Surrogate-model predictions

estimated HSE06 run on diamond-cubic Ge, Co_Ge-Hf_Ge pair finished: binding energy Eb (isolated defects minus complex) for n-type limit, EF = Ec = 0.28 eV
surrogate HSE06 run on bixbyite Y2O3, Mo_Y-Zr_Y pair (remark: shallow levels aren't counted) finished: (0/-1) acceptor level below the conduction band = 0.63 eV
ML-estimated HSE06 run on wurtzite GaN (P63mc, no. 186), Ba_Ga-Na_i pair finished: binding energy Eb (isolated defects minus complex) for p-type limit, EF = Ev = -0.19 eV
ML-HSE06 run on zincblende BAs, F_As-F_As pair (remark: shallow levels aren't counted) finished: (+2/+1) double donor level above the valence band = 0.6 eV
estimated HSE06 run on β-Ga2O3, Mg_Ga-Y_Ga pair (remark: shallow levels aren't counted) finished: (+1/0) donor level above the valence band = 0.53 eV
ML-estimated HSE06 run on cubic BN (F-43m, no. 216), Re_B-Va_B pair finished: binding energy Eb (isolated defects minus complex) for neutral defects = 5.66 eV
ML-predicted HSE06 run on 2H-MoS2, Mg_Mo-Nb_Mo pair (remark: shallow levels aren't counted) finished: (-3/-4) transition level below the conduction band = 0.07 eV
ML-r2SCAN run on cubic InP (F-43m, no. 216), interstitial palladium diffusion, zinc-blende, q = +2 finished: migration barrier = 0.77 eV
ML-HSE06 run on C (Fd-3m), In on C's site next to interstitial C (remark: shallow levels aren't counted) finished: (+1/0) donor level above the valence band = 1.5 eV
surrogate HSE06 run on baddeleyite-type HfO2, Li_i-Na_i pair finished: binding energy Eb (isolated defects minus complex) for (Li_i–Na_i)•• from Li_i• + Na_i• = -0.07 eV
ML-HSE06 run on Y3Al5O12 (Ia-3d), S migration by the vacancy mechanism, garnet, on O's site, paired with a vacancy of O, charge +2 finished: migration barrier = 1.79 eV
ML-predicted HSE06 run on cassiterite (SnO2), Si_Sn-H_i pair finished: binding energy Eb (isolated defects minus complex) for n-type limit, EF = Ec = 0.49 eV
estimated HSE06 run on corundum (Al2O3), C_Al-K_Al pair finished: binding energy Eb (isolated defects minus complex) for (C_Al–K_Al)× from C_Al• + K_Al′ = 2.08 eV
ML-estimated HSE06 run on cubic MgO (Fm-3m, no. 225), B_Mg-Sb_Mg pair finished: binding energy Eb (isolated defects minus complex) for (B_Mg–Sb_Mg)× from B_Mg• + Sb_Mg′ = 2.18 eV
ML-estimated HSE06 run on diamond cubic Si (Fd-3m), P on Si's site next to Pd on Si's site finished: binding energy Eb (isolated defects minus complex) for (P_Si–Pd_Si)× from P_Si• + Pd_Si′ = 0.85 eV
surrogate HSE06 run on zincblende GaSb, Nb_Ga-Si_Sb pair finished: binding energy Eb (isolated defects minus complex) for neutral defects = 0.01 eV